Estimates, from a fitted model

Columns: ML-estimated static dielectric constant ε_s; ML-estimated modulus of rigidity [GPa]; ML-estimated heat conductivity [W/(m K)]
BiNbN2O: 122 78 2.99
ScWO4: 30.5 90 7.4
YH5C4SeO7N2 (P21/c, monoclinic): 6.1 15 1.68
NiCdSe2: 19.5 21 1.92
Si0.02B0.98 (R-3m, rhombohedral): 10.4 180 52
EuMnS3: 16.5 32 1.54
Sr2CaSi2S7: 10.0 22 1.09
Ca3TeSe6: 13.7 19 0.98